These calculated values have been blurred a little, so none is exact.

With approximate HSE06 with spin–orbit coupling, the VBM of In0.5Al0.375Ga0.125As0.125P0.875 relative to In0.5Al0.5As0.5P0.5 for the In0.5Al0.375Ga0.125As0.125P0.875/In0.5Al0.5As0.5P0.5 heterojunction on GaAs(001) is about -0.36 eV.
Note on the TiN(100)/ZnAl2Se4(100) interface (remark: this method failed a lab check: a barrier's change between two metals on one substrate): φBp with approximate r²SCAN+rVV10 with HSE06 band edges is 2.88 eV.
If you need the segregation energy relative to bulk silicon for Al_Ge or Al_Si at the Si0.75Ge0.25/Si(110) interface (1.19×10¹⁴ per cm²) (remark: the alloy is an ordered stand-in), approximate HSE gives about -0.15 eV.
The predicted grain-boundary segregation free energy ΔG_seg for Hg-doped Cu at 650 K, using approximate r²SCAN, is about -0.47 eV.
Checked the approximate HSE segregation energy from bulk In0.5Al0.5P for N incorporated on the P sublattice at the In0.5Al0.5P-on-In0.5Ga0.5P(001) interface (1.55×10¹⁴ per cm²) and got about 0.02 eV.
According to approximate r²SCAN, the ε(0/2+) − Ev for the (H_i–H_i) defect complex in HfZrO4 (Pc, an ordered alloy) equals about 3.5 eV.
In this work, the metastable Ec − ε(2-/-) for the Mg_Hf defect in ferroelectric orthorhombic HfO2 at the approximate HSE level is 5.52 eV.
Approximate PBE0 | the (N_O–In_Hf) defect complex in baddeleyite-type HfO2 | ε(3+/4+) − Ev | 1.36 eV
For reference, the approximate r²SCAN+rVV10 ideal work of separation for Ia-3 Mg3P2(110) on I4/mmm Bi2O2Se(103) is 1.5 J/m².
For O migration by the interstitial mechanism in BN (P63/mmc, hexagonal, charge 0), approximate r²SCAN gives the upper bound on the 3D migration barrier as 2.10 eV.
For wide sample 4 of the a-Ti0.50(Si,Ge)0.50/Si0.5Ge0.5 interface with the Ge atom at film site 6 replaced by P (coordination shell of 5 Ti, 1 Ge and 1 Si), we find the approximate r²SCAN (VASP, relaxed, cutoff ev: 420, datasets: semicore) energy of segregation from the bulk to be -1.32 eV.
According to approximate HSE06 with spin–orbit coupling, the CBM of Cd0.875Mg0.125Se0.1875Te0.8125 relative to MgTe for the MgTe/Cd0.875Mg0.125Se0.1875Te0.8125 heterojunction on CdSe0.0625Te0.9375(110) equals about -1.18 eV.
Within approximate r²SCAN (VASP, relaxed), the energy of segregation from the bulk for B for Si in plane 4 (site 1, with 2 Ge and 2 Si as neighbours) at a contact of amorphous Ti0.50(Si,Ge)0.50 on Si0.5Ge0.5, sample 14 comes to -0.37 eV.
For a system consisting of the (F_O–Al_Zr) defect complex in HfZrO4 (Pc, an ordered alloy), the approximate HSE ε(0/+) − Ev is 0.92 eV.
For the binding energy Eb (p-type limit, EF = Ev, isolated defects minus complex) of the (O_i–B_Si) defect complex in zincblende SiGe (F-43m, an ordered alloy) (remark: B_Si(-1) can rearrange into a lower defect), approximate HSE yields about 0.37 eV.
This section concerns sample 2 of the contact of amorphous Zr0.50Si0.50 on silicon with Si replaced by Sn at plane 4, site 1 (4 Si neighbours), whose energy of segregation from the bulk in approximate r²SCAN (Ansatz, on VASP's structure, k points: 4, spin orbit: False) is about 0.2 eV.
